compound; symmetry; case; functional; remark; result
cubic BaZrO3 (100) covered by face-centered cubic Ag (111); -; -; ML-r2SCAN+rVV10 with HSE06 band edges; this method failed a lab check; electron barrier height 1.48 eV
orthorhombic Hf4B3C2; Cmcm, no. 63; -; an ML model of the bands' velocities (r2SCAN, with PBEsol's spin-orbit correction); -; Drude plasma frequency calculated with r2SCAN 3.30 eV
monolayer GeS on Td-MoTe2; -; -; ML-r2SCAN+rVV10; -; unrelaxed separation energy per unit area 0.31 J/m2
Mg2SiO4; Pnma; Li on Mg's site, in the growth that favours it most; ML-r2SCAN with HSE06 band edges; further charges may be stable; defect formation enthalpy with the Fermi energy at midgap -0.09 eV
cubic MgAu; Pm-3m, no. 221; -; ML-r²SCAN; -; shear modulus μ 32.5 GPa
tetragonal NbNi9P2; P4/mmm, no. 123; -; ML-r²SCAN; -; shear modulus μ 82 GPa
orthorhombic BaAl2Se4(131) surface; Cccm, no. 66; -; ML-r2SCAN+rVV10; -; specific surface energy 0.47 J/m2
tetragonal Ca24MnGe7O40(101) surface; I-4m2, no. 119; -; ML-r²SCAN; -; specific surface energy 1.10 J/m2
orthorhombic MnCoO(BO3); Pnma, no. 62; -; ML-HSE06; -; ε_∞ 4.43
rhombohedral SrZr4(AsO4)6; R-3, no. 148; neutral O-site vacancy, O-rich; ML-r²SCAN; -; E_f 2.64 eV
CuPd(110) on La2SiO5(100) (X1 oxyorthosilicate structure); -; -; ML-r2SCAN+rVV10 with HSE06 band edges; -; electron barrier height 3.20 eV
tetragonal Ba4HfTi3O12(112) surface; I4mm, no. 107; -; ML-r2SCAN+rVV10; -; specific surface energy 1.48 J/m2
tetragonal Sr2MgMoO6; -; substitutional Mn impurity at the Mg site, in the growth that favours it most; ML-r2SCAN with HSE06 band edges; further charges may be stable; defect formation enthalpy with the Fermi energy at midgap -2.21 eV
trigonal HgZn2F6(01-11) surface; P-3m1, no. 164; -; ML-r2SCAN+rVV10; -; specific surface energy 0.58 J/m2
hexagonal MgRh2Ga; P63/mmc, no. 194; -; ML-r²SCAN; -; E_f -0.52 eV atom⁻¹
TiIrP; Pnma; -; ML-r²SCAN; -; E_f -1.15 eV atom⁻¹